orthorhombic FrMg6Zn4As7 (Pmm2) | ML-r2SCAN | hole effective mass mh* 0.62 mₑ
rhombohedral LiAl5Sb5I (R3m) | ML-r²SCAN+rVV10 | hole effective mass mh* 0.60 mₑ
orthorhombic SrNd2NiO5 (Immm) | ML-r²SCAN+U | hole effective mass mh* 1.59 mₑ
triclinic C13H22SGa2 (P-1) | ML-r²SCAN+rVV10 | hole effective mass mh* 8.5 mₑ